Machine-learning estimates, not calculations

hexagonal V2AlC(0001)/cubic ScNiBi(110) junction; ML-estimated r2SCAN+rVV10 (remark: this method failed a lab check: work of separation); work of separation per unit area 3.2 J/m^2
cubic V3Ge(100)/tetragonal CoPt(001) junction; ML-estimated r2SCAN+rVV10; work of separation per unit area 4.4 J/m^2
monoclinic TaAs2(20-1)/hexagonal Tc(0001) junction; ML-estimated r2SCAN+rVV10; work of separation per unit area 3.21 J/m^2
β-Mo2N(101)/hexagonal TaB2(10-11) junction; ML-estimated r2SCAN+rVV10; work of separation per unit area 3.91 J/m^2
fcc Cu(111)/fcc Pd(100) junction; ML-estimated r2SCAN+rVV10; work of separation per unit area 3.69 J/m^2
C2/m Pt3Si(110) on Fm-3m Li2O(111); ML-estimated r2SCAN+rVV10 (remark: this method failed a lab check: work of separation); work of separation per unit area 1.24 J/m^2
rhombohedral Pt2Te3(0001)/tetragonal Ti5Si4(100) junction; ML-estimated r2SCAN+rVV10; work of separation per unit area 1.73 J/m^2
P63/mmc Mg(0001) on P63/mcm Hf5Al3N(10-10); ML-estimated r2SCAN+rVV10; work of separation per unit area 1.97 J/m^2
P-62m Pd2Si(11-21) on Pnma ZrGe(010); ML-estimated r2SCAN+rVV10; work of separation per unit area 2.57 J/m^2
Fd-3m Ti2C(100) on Pm-3m ScPd3(100); ML-estimated r2SCAN+rVV10; work of separation per unit area 3.31 J/m^2
Sc(0001) on N-ended TaN(10−12) (tungsten carbide structure); ML-estimated r2SCAN+rVV10 (remark: this method has passed no lab check, and failed one on pairs that react); interface separation energy 4.18 J/m^2
hexagonal ZrB2(11-20)/hexagonal LaCu2(0001) junction; ML-estimated r2SCAN+rVV10; work of separation per unit area 3.28 J/m^2
hexagonal Ru(10-10)/hexagonal KSnAs(10-10) junction; ML-estimated r2SCAN+rVV10 (remark: this method failed a lab check: work of separation); work of separation per unit area 2.23 J/m^2
Ag(001) on TaN-ended TaN(10−11) (tungsten carbide structure); ML-estimated r2SCAN+rVV10 (remark: this method has passed no lab check, and failed one on pairs that react); interface separation energy 2.03 J/m^2
cubic YPt3(110)/fcc Pd(110) junction; ML-estimated r2SCAN+rVV10; work of separation per unit area 3.67 J/m^2
marcasite-type NiSb2(010)/L12 NbRh3(100) junction; ML-estimated r2SCAN+rVV10; work of separation per unit area 3.01 J/m^2